Properties predicted by machine learning:

Crystal; Symmetry; System; Theory; Remark; Result
Sc₃Nb₂AsO₁₂; Cmmm; -; ML-r2SCAN meta-GGA; -; average longitudinal optical (LO) phonon energy 79.5 meV
Ag₂GaGdSe₄; I4̄; substitutional nitrogen impurity at the selenium site, growth conditions most conducive to defect formation; ML-r2SCAN with HSE06 band edges; further charges may be stable; formation energy at the VBM for charge state +1 3.89 eV
YCd₃Ag₂₈Pd₆; P6/mmm; -; ML-r2SCAN meta-GGA; -; imaginary part of the interband dielectric function at 0.5 eV 124
Fr₄HfS₄; I4̄2m; -; ML-r2SCAN+rVV10 and r2SCAN; -; maximum shear piezoelectric response d_shear 21.3 pC/N
Mg₂Be₂SiSn₂TeN₈; C2/m; -; ML-r2SCAN meta-GGA; -; phonon free energy at 298 K 66 meV atom⁻¹
Y₂ScPt₉; P4/mmm; -; ML-r2SCAN meta-GGA; -; solar absorptivity of the opaque material 44.2 %
TaMoIr₆; P6̄m2; -; ML-r2SCAN meta-GGA; -; highest plasma frequency ωp in any direction 5.18 eV
DySb₂O₄I; Pca2₁; -; ML-r2SCAN meta-GGA; 4f levels left out; predicted dE_g/d ln V -1.32 eV
Mg₁₃W; C2/m; -; ML-r2SCAN meta-GGA; -; imaginary part of the interband dielectric function at 2 eV 23.2
NaCuIn₁₀S₁₆; P4̄m2; -; ML-r2SCAN meta-GGA; -; energy separation between the two highest valence bands 0.004 eV
ordered Sr₀.₃₇₅Ba₀.₆₂₅MnO₃; P4/mmm; -; ML-r2SCAN meta-GGA; -; mean-field transition temperature TMF 328 K
PdYSb; P4/nmm; -; ML-r2SCAN+rVV10; -; negative ratio of transverse to axial strain 0.313
AgBS₂; P2₁; -; ML-r2SCAN shifted to the HSE06 gap; -; refractive-index anisotropy at 589 nm 0.48
LiAlSi₂O₆; Pnma; -; ML-r2SCAN+U and HSE06; -; ionic permittivity 4.7
BaNiF5; C2/c; -; ML-r2SCAN meta-GGA; -; cell volume per atom 15.6 Å3/atom
LaPdAuSn2; P4/nmm; (100) surface; ML-r2SCAN meta-GGA; -; mean in-plane tensile surface stress 1.47 N/m